A fitted model's guesses for materials that may not exist (not calculations).

According to ML-r2SCAN+rVV10, the (130) surface of NaAuO2 (Cmcm) has an IP of 5.19 eV.